Estimated by a model fitted to DFT

- Pnma PtSi(101) on P6422 TaSi2(0001): ML-estimated r²SCAN+rVV10 W_sep 3.28 J/m^2
- Au(111)/HoMg(100) stack: ML-estimated r²SCAN+rVV10 W_sep 3.28 J/m^2
- Cu2CdSnTe4(101)/FeP2(001) stack: ML-estimated r²SCAN+rVV10 W_sep 1.42 J/m^2
- orthorhombic BiVO4(010)/ZnPtF6(01-12) stack: ML-estimated r²SCAN+rVV10 W_sep 0.76 J/m^2
- Fd-3m C(110) on R-3m KLaO2(10-14): ML-estimated r²SCAN+rVV10 W_sep 0.58 J/m^2
- P6/mmm NbB2(0001) on Fm-3m Li2S(111): ML-estimated r²SCAN+rVV10 (remark: this method failed a lab check: work of separation) W_sep 0.96 J/m^2
- YPt3(110)/Cs2PtC2(10-10) stack: ML-estimated r²SCAN+rVV10 (remark: this method failed a lab check: work of separation) W_sep 0.85 J/m^2
- VNi3(001)/Ag2O3(010) stack: ML-estimated r²SCAN+rVV10 (remark: this method failed a lab check: work of separation) W_sep 8.03 J/m^2
- VRh3(100)/rhombohedral GeTe(11-20) stack: ML-estimated r²SCAN+rVV10 (remark: this method failed a lab check: work of separation) W_sep 2.64 J/m^2
- Si(111)/OsSi(100) stack: ML-estimated r²SCAN+rVV10 W_sep 3.59 J/m^2
- Im-3m V(110) on I4/m Nb5Te4(100): ML-estimated r²SCAN+rVV10 W_sep 2.2 J/m^2
- Pnnm NiSb2(110) on F-43m NiMnSb(110): ML-estimated r²SCAN+rVV10 W_sep 2 J/m^2
- cubic GaN(110)/LaCrO3(100) stack: ML-estimated r²SCAN+rVV10 W_sep 2.65 J/m^2
- α-W(111)/PtCoO2(0001) stack: ML-estimated r²SCAN+rVV10 W_sep 6.49 J/m^2
- TiSi(001)/Ta(110) stack: ML-estimated r²SCAN+rVV10 W_sep 3.83 J/m^2
- WN(0001)/LaRh(010) stack: ML-estimated r²SCAN+rVV10 W_sep 3.86 J/m^2
- Ag(111) on ZnO(11−20) (wurtzite structure): ML-estimated r²SCAN+rVV10 (remark: this method failed a lab check: a work of adhesion's change between two substrates) W_sep 1.02 J/m^2
- ScNi2(110)/Pt3Ge(112) stack: ML-estimated r²SCAN+rVV10 W_sep 4.43 J/m^2
- Sb(0001)/Cu2ZnGeS4(001) stack: ML-estimated r²SCAN+rVV10 (remark: this method failed a lab check: work of separation) W_sep 0.5 J/m^2
- Fm-3m ScSb(100) on I4/m Ti5Te4(110): ML-estimated r²SCAN+rVV10 W_sep 0.56 J/m^2
- Sr3P2O8(0001)/Ba2PCl(01-12) stack: ML-estimated r²SCAN+rVV10 W_sep 0.65 J/m^2
- CuPN2(100)/K2Pt(111) stack: ML-estimated r²SCAN+rVV10 W_sep 1.74 J/m^2
- Cu3Al(021)/FeCo(110) stack: ML-estimated r²SCAN+rVV10 W_sep 3.48 J/m^2
- HfGeO4(112)/LuVO4(100) stack: ML-estimated r²SCAN+rVV10 W_sep 1.72 J/m^2